A fitted model's guesses for known or invented materials.

At the ML-QSGW level, PtCdN₂ in Pna2₁ shows an estimated band gap of 1.33 eV.
According to ML-GGA-PBEsol, CoMn₂YGe₂P₂ in Amm2 has a phonon-limited resistivity at 300 K of 94 μΩ cm.
According to ML-HSE06, MnN₂·2H₂O in C2/m has an electronic permittivity of 3.76.
At the ML-r²SCAN level, ScGe₂ in P6₂22 shows a mean linear thermal expansion at 300 K of 15.3 ppm/K.